Approximate values from a learned model for possibly hypothetical materials (not first-principles results):

formula & symmetry & system & functional & remark & result \\
\hline
β-AlIn0.25Ga0.75O3/β-Al0.5In0.25Ga1.25O3 on β-AlIn0.25Ga0.75O3(001) & - & - & an ML model of a dielectric-dependent hybrid+SOC & this method failed a lab check & electron barrier from the first layer into the second layer -0.35 eV \\
LaScO$_3$–SrHfO$_3$ heterointerface, coherently strained to (001)-oriented LaIn$_{0.5}$Lu$_{0.5}$O$_3$ & - & - & an ML model of a dielectric-dependent hybrid+SOC & this method failed a lab check & electron barrier from the first layer into the second layer -0.22 eV \\
Si$_2$Ge$_2$Se$_3$S$_3$O$_2$ & Cm & - & ML-DD-r2SCANH with spin-orbit coupling & - & estimated electronic band gap 3.90 eV \\
Fm-3m ScSe(100) on P4/nmm BiOI(001) & - & - & ML-r2SCAN+rVV10 with HSE06 band edges & this method failed a lab check & Schottky barrier to the conduction band -0.72 eV \\
SrHf(AsO$_4$)$_2$ & R3m & - & ML-r²SCAN & - & average electron effective mass 0.55 m_e \\
La$_3$YS$_6$ & P2$_1$/m & $\mathrm{v_{S}}^{0}$, S-rich & ML-r2SCAN+rVV10 & - & energy of formation 3.51 eV \\
LaMoO$_4$Cl & P2$_1$/c & (011) face & ML-r²SCAN & - & VBM depth below vacuum 7.99 eV \\
Ni$_6$Zn$_5$Ga & P2/m & - & ML-revTPSS & - & heat of formation -0.30 eV/atom \\
In$_{0.375}$Al$_{0.625}$N–In$_{0.3125}$Ga$_{0.6875}$N heterointerface, coherently strained to (0001)-oriented GaN & - & - & ML-HSE06+SOC & this method failed a lab check & hole barrier from the first layer into the second layer -0.26 eV \\
NaTi$_2$V$_2$CuS$_8$ & Pm & - & ML-r²SCAN & without LO-TO splitting & highest phonon wavenumber at q = 0 (without LO–TO splitting) 409 cm-1 \\
Mg$_2$GeO$_4$ & I$\bar{4}$m2 & - & ML-r2SCAN0 & - & static k value 6.42 \\
MgAl$_2$Se$_4$ & I$\bar{4}$ & (114) face & ML-r2SCAN+rVV10 & - & VBM depth below vacuum 6.05 eV \\
CsCeSe$_2$ & R$\bar{3}$m & - & ML-r2SCAN+rVV10 and HSE06 & - & electronic contribution to the dielectric constant 4.54 \\
ReRuP & F$\bar{4}$3m & - & ML-r²SCAN & - & ω$_p$ 3.52 eV \\
ReTe$_2$ (2L) & - & - & ML-r2SCAN+rVV10 & this method failed a lab check & ideal work of separation 0.338 J m⁻² \\
IrGe$_3$ & Im$\bar{3}$ & (310) face & ML-r²SCAN & - & WF 4.59 eV \\